Estimated by a model fitted to DFT

According to ML-predicted r2SCAN+rVV10, Pbam Y4C5(100) on I41md NbAs(001) has a work of separation of 2.5 J/m². At the ML-predicted r2SCAN+rVV10 level, fcc Th(111) on an orthorhombic SrGd2O4(100) substrate (remark: this method failed a lab check: work of separation) shows a work of separation of 1.4 J/m². According to ML-predicted r2SCAN+rVV10, D03 Fe3Al(110) on a cubic Laves phase PrPt2(110) substrate has a work of separation of 3.5 J/m². According to ML-predicted r2SCAN+rVV10, orthorhombic TlAgTe(100) on an orthorhombic GeAsSe(001) substrate has a work of separation of 0.3 J/m². According to ML-predicted r2SCAN+rVV10, Re(0001)/N-terminated Ta2N(11−21) (remark: this method has passed no lab check, and failed one on pairs that react) has a work of separation of 3.6 J/m². At the ML-predicted r2SCAN+rVV10 level, tetragonal CuAl2(211) on a rock-salt TbTe(100) substrate shows a work of separation of 1.2 J/m². According to ML-predicted r2SCAN+rVV10, rhombohedral Bi2Te2Se(0001) on a rhombohedral Ga2O3(0001) substrate has a work of separation of 0.4 J/m². According to ML-predicted r2SCAN+rVV10, rhombohedral PtTe(0001) on a trirutile MgSb2O6(001) substrate (remark: this method failed a lab check: work of separation) has a work of separation of 0.5 J/m².